Surrogate-model predictions

1. corundum (Al2O3), complex of Al substituting for O and Sn in place of one Al atom: estimated HSE06 charge-conserving binding energy for Al_O(0) + Sn_Al(+1) → Al_O–Sn_Al(+1) 1.62 eV
2. monoclinic HfO2 (P21/c), nearest-neighbour configuration of one Zr atom in place of a host Hf atom and one K atom in place of a host Hf atom: surrogate HSE06 neutral-state association energy 0.02 eV
3. α-quartz SiO2 (P3221), B on Si's site next to Lu on Si's site: ML-predicted HSE06 binding energy (positive if they attract) (B_Si(0) + Lu_Si(0) → B_Si–Lu_Si(0)) 1.71 eV
4. wurtzite GaN, one Zr atom in place of a host Ga atom paired with a single Ca atom replacing Ga at nearest-neighbour distance: ML-estimated HSE06 energy gain upon Ca_Ga(0) + Zr_Ga(+1) → Ca_Ga–Zr_Ga(+1) 0.22 eV
5. 4H-SiC, As on C's site next to interstitial O: ML-predicted HSE06 equilibrium binding energy at the valence band's top -0.5 eV